{"formula": "Ga2TlAgSe4", "sg": "I-4", "xc": "ML-r²SCAN", "electron mass (along c) [m_e]": 0.34}
{"formula": "Rb6Sr2Ca4Cu3O12", "sg": "I222", "xc": "ML-r²SCAN", "electron mass (along c) [m_e]": 20.7}
{"formula": "PuK2O2S2", "sg": "P21", "xc": "ML-r2SCAN+rVV10", "electron mass (along c) [m_e]": 10.4}
{"formula": "Ca3TeO5Br2", "sg": "Pnma", "xc": "ML-r²SCAN", "electron mass (along c) [m_e]": 0.62}
{"formula": "MgCaSrCl6", "sg": "P-31c", "xc": "ML-r2SCAN+rVV10", "electron mass (along c) [m_e]": 0.54}
{"formula": "CaB2F8", "sg": "C2", "xc": "ML-r²SCAN", "electron mass (along c) [m_e]": 0.68}
{"formula": "HgCa3Br8", "sg": "R-3m", "xc": "ML-r2SCAN+rVV10", "electron mass (along c) [m_e]": 0.69}
{"formula": "CaSeS4", "sg": "C2/m", "xc": "ML-r2SCAN+rVV10", "electron mass (along c) [m_e]": 0.54}